{"formula": "ScHf3Zr3N8", "sg": "R-3m, #166", "xc": "ML-r2SCAN", "lowest plasmon energy [eV]": 1.7}
{"formula": "Ba2Pd3Ga2", "sg": "C2/m", "xc": "ML-r2SCAN", "lowest plasmon energy [eV]": 9.7}
{"formula": "BeSnSb2", "sg": "P6/mmm, #191", "xc": "ML-r²SCAN+rVV10", "lowest plasmon energy [eV]": 15.3}
{"formula": "TmTiCSe", "sg": "P-6m2, #187", "xc": "ML-r2SCAN", "lowest plasmon energy [eV]": 18.5}
{"formula": "YAu2Al2B", "sg": "P4/mmm, #123", "xc": "ML-r2SCAN", "lowest plasmon energy [eV]": 14.1}
{"formula": "Ca2PtAg", "sg": "P4/mmm, #123", "xc": "ML-r2SCAN", "lowest plasmon energy [eV]": 9.9}
{"formula": "BaCu11", "sg": "I41/amd", "xc": "ML-r2SCAN", "lowest plasmon energy [eV]": 8.3}
{"formula": "Mg4RuPd", "sg": "C2/c, #15", "xc": "ML-r2SCAN", "lowest plasmon energy [eV]": 11.9}